Surrogate-model predictions

estimated r²SCAN+rVV10 predicts that La(001) on a Ga-terminated 211 MAX-type Ti2GaC(0001) substrate (remark: this method has passed no lab check, and failed one on pairs that react) has a work of separation W_sep of 2.42 J/m².
estimated r²SCAN+rVV10 predicts that cubic CsPbBr3(110) with a fcc Cu(110) overlayer (remark: this method failed a lab check: work of separation) has a work of separation W_sep of 0.71 J/m².
estimated r²SCAN+rVV10 gives Pm-3m ScRh3(110) on P-6m2 WN(10-12) a work of separation W_sep of 4.94 J/m².
estimated r²SCAN+rVV10 gives P6/mmm ScB2(11-20) on Fd-3m HfW2(100) a work of separation W_sep of 5.49 J/m².